A fitted model's guesses for known or invented materials (not simulated directly)

According to ML-r2SCAN meta-GGA, a pair of Fe_Ru and Ru_Fe antisite defects in TiFeRuPb intermetallic (space group #216) (charge: 0) has a swap energy ΔE_swap for two nearby atoms of -0.21 eV.
According to ML-r²SCAN+rVV10, a pair of As_Te and Te_As antisite defects in As2Te (space group #164) (charge: 0) has a swap energy ΔE_swap for two nearby atoms of 0.27 eV.
According to ML-r2SCAN meta-GGA, Ga and Y on each other's sites in YGa3O6 (space group I41/acd) (charge: 0) has a swap energy ΔE_swap for two nearby atoms of 2.30 eV.
According to ML-r²SCAN+rVV10, a pair of Pb_In and In_Pb antisite defects in lead indium sulfide PbIn2S4 (space group #126) (charge: 0) has a swap energy ΔE_swap for two nearby atoms of 1.13 eV.
At the ML-r2SCAN meta-GGA level, a pair of Se_Ag and Ag_Se antisite defects in AgSeO4 (space group #15) (charge: 0) shows a swap energy ΔE_swap for two nearby atoms of 3.07 eV.
At the ML-r²SCAN+rVV10 level, a pair of Sb_Mo and Mo_Sb antisite defects in Mo2Sb3P2 (space group #38) (charge: 0) shows a swap energy ΔE_swap for two nearby atoms of 4.08 eV.
At the ML-r2SCAN meta-GGA level, a pair of Pd_Si and Si_Pd antisite defects in strontium palladium silicide SrPd2Si2 (space group #139) (charge: 0) shows a swap energy ΔE_swap for two nearby atoms of 0.95 eV.
At the ML-r2SCAN meta-GGA level, a pair of B_Ge and Ge_B antisite defects in Fe5Ge3B (space group #193) (charge: 0) shows a swap energy ΔE_swap for two nearby atoms of 1.89 eV.
At the ML-r2SCAN meta-GGA level, a pair of Mo_S and S_Mo antisite defects in Mo4BS8 (space group #216) (charge: 0) shows a swap energy ΔE_swap for two nearby atoms of 6.72 eV.
According to ML-r2SCAN meta-GGA, a pair of Al_Si and Si_Al antisite defects in tin aluminum silicide Sn2AlSi3 (space group #20) (charge: 0) has a swap energy ΔE_swap for two nearby atoms of 0.24 eV.
At the ML-r2SCAN meta-GGA level, a pair of Na_In and In_Na antisite defects in sodium barium indium telluride NaBa2InTe3 (space group #160) (charge: 0) shows a swap energy ΔE_swap for two nearby atoms of 0.09 eV.
At the ML-r2SCAN meta-GGA level, a pair of Ti_W and W_Ti antisite defects in TiPbW2 intermetallic (space group #164) (charge: 0) shows a swap energy ΔE_swap for two nearby atoms of -0.19 eV.
According to ML-r2SCAN meta-GGA, a pair of Ge_Co and Co_Ge antisite defects in cobalt germanide Co2Ge (space group #62) (charge: 0) has a swap energy ΔE_swap for two nearby atoms of 1.82 eV.
At the ML-r2SCAN meta-GGA level, S and Tm on each other's sites in PrTmS3 (space group I-43d) (charge: 0) shows a swap energy ΔE_swap for two nearby atoms of 6.71 eV.
According to ML-r2SCAN meta-GGA, the Li–V exchange defect in LiVTeO6 (space group #163) (charge: 0) has a swap energy ΔE_swap for two nearby atoms of 1.95 eV.
At the ML-r2SCAN meta-GGA level, a pair of Hf_Zr and Zr_Hf antisite defects in ordered Hf0.5Zr0.5O2 (space group #2) (charge: 0) shows a swap energy ΔE_swap for two nearby atoms of 0.02 eV.
According to ML-r2SCAN meta-GGA, a pair of Al_Sr and Sr_Al antisite defects in strontium aluminum carbide SrAl2C2 (space group #164) (charge: 0) has a swap energy ΔE_swap for two nearby atoms of 5.33 eV.
According to ML-r2SCAN meta-GGA, Mn and La on each other's sites in LaMnCo2 (space group R-3m) (charge: 0) has a swap energy ΔE_swap for two nearby atoms of 2.25 eV.
At the ML-r2SCAN meta-GGA level, a pair of Nb_Mo and Mo_Nb antisite defects in Ti3Nb2Mo3 intermetallic (space group #71) (charge: 0) shows a swap energy ΔE_swap for two nearby atoms of -0.12 eV.
At the ML-r2SCAN meta-GGA level, a pair of Mg_Zn and Zn_Mg antisite defects in ordered Mg0.75Zn0.25S (space group #8) (charge: 0) shows a swap energy ΔE_swap for two nearby atoms of -0.12 eV.
At the ML-r²SCAN+U level, a pair of Ca_Ni and Ni_Ca antisite defects in calcium nickel oxide CaNi7O12 (space group #204) (charge: 0) shows a swap energy ΔE_swap for two nearby atoms of 2.94 eV.
According to ML-r2SCAN meta-GGA, a pair of Mg_Cr and Cr_Mg antisite defects in chromium magnesium oxide CrMgO4 (space group #65) (charge: 0) has a swap energy ΔE_swap for two nearby atoms of 1.20 eV.
At the ML-r2SCAN meta-GGA level, a pair of Be_N and N_Be antisite defects in Be3PON3 (space group #36) (charge: 0) shows a swap energy ΔE_swap for two nearby atoms of 9.59 eV.
At the ML-r²SCAN+rVV10 level, a pair of S_Ga and Ga_S antisite defects in gallium sulfide Ga2S3 (space group #122) (charge: 0) shows a swap energy ΔE_swap for two nearby atoms of 4.28 eV.
According to ML-r2SCAN meta-GGA, the carbon–terbium anti-site defect pair in AlY2Tb3C3 (space group No. 221) (charge: 0) has a swap energy ΔE_swap for two nearby atoms of 6.82 eV.
According to ML-r2SCAN meta-GGA, a pair of Cr_Pd and Pd_Cr antisite defects in Cr2Pd9Zn intermetallic (space group #123) (charge: 0) has a swap energy ΔE_swap for two nearby atoms of 0.15 eV.
At the ML-r2SCAN meta-GGA level, a pair of P_Si and Si_P antisite defects in SiP (space group #107) (charge: 0) shows a swap energy ΔE_swap for two nearby atoms of 0.97 eV.
At the ML-r2SCAN meta-GGA level, a pair of O_Sc and Sc_O antisite defects in rock-salt ScO (charge: 0) shows a swap energy ΔE_swap for two nearby atoms of 8.51 eV.
At the ML-r2SCAN meta-GGA level, a pair of Ga_Na and Na_Ga antisite defects in Na4Au3Ga intermetallic (space group #140) (charge: 0) shows a swap energy ΔE_swap for two nearby atoms of 0.89 eV.
According to ML-r2SCAN meta-GGA, a pair of H_C and C_H antisite defects in C3H6O2 (space group #14) (charge: 0) has a swap energy ΔE_swap for two nearby atoms of 1.00 eV.
At the ML-r2SCAN meta-GGA level, a pair of Fe_Tc and Tc_Fe antisite defects in iron technetium oxide Fe2Tc2O7 (space group #227) (charge: 0) shows a swap energy ΔE_swap for two nearby atoms of 1.13 eV.
At the ML-r2SCAN meta-GGA level, Sr and V on each other's sites in Sr3V2O6 (space group P-1) (charge: 0) shows a swap energy ΔE_swap for two nearby atoms of 3.38 eV.